Estimates, from a fitted model

Each compound, then its ML-estimated characteristic Debye temperature [K]
GaNdPt = 205
AuPtP = 200
Mn1.862Zr0.798Rh5B2 = 375
Eu3Ti2Te41 = 151
Re3Ge6.5Ga0.5 = 427
Pt3.6Pd2.4 = 258
YSr2Co4Si6 = 458
Si8Pd13P3 = 290